Surrogate-model predictions

VRh3(111)/NbRu(101) interface
functional: ML-r²SCAN+rVV10
work of separation: 5.12 J/m²

ScB2(11-20)/BaGeO3(001) interface
functional: ML-r²SCAN+rVV10
remark: this method failed a lab check: work of separation
work of separation: 1.52 J/m²

Ta2N(0001)/PbTe(110) interface
functional: ML-r²SCAN+rVV10
remark: this method failed a lab check: work of separation
work of separation: 2.04 J/m²

Fd-3m LaRh2(100) on I4/mcm Hf2Ge(101)
functional: ML-r²SCAN+rVV10
work of separation: 3.7 J/m²

In(101)/Pb2ZrTiO6(100) [perovskite (110)] interface
functional: ML-r²SCAN+rVV10
remark: this method failed a lab check: work of separation
work of separation: 0.76 J/m²

Zr(10-10)/Ti2N(210) interface
functional: ML-r²SCAN+rVV10
work of separation: 4.02 J/m²

Mo2N(001)/RbSmS2(0001) interface
functional: ML-r²SCAN+rVV10
remark: this method failed a lab check: work of separation
work of separation: 0.32 J/m²

Re(0001)/B-ended aluminium diboride-structured ScB2(0001) stack
functional: ML-r²SCAN+rVV10
remark: this method has passed no lab check, and failed one on pairs that react
work of separation: 6.16 J/m²

C2/c Cu6Sn5(001) on Fd-3m YRh2(110)
functional: ML-r²SCAN+rVV10
work of separation: 3.07 J/m²

LaCuO3(11-20)/fcc Co(110) interface
functional: ML-r²SCAN+rVV10
work of separation: 3.06 J/m²

Im-3m K(100) on P21/c Co2Al9(001)
functional: ML-r²SCAN+rVV10
work of separation: 0.92 J/m²

Mo2N(001)/HoTe(100) interface
functional: ML-r²SCAN+rVV10
work of separation: 2.34 J/m²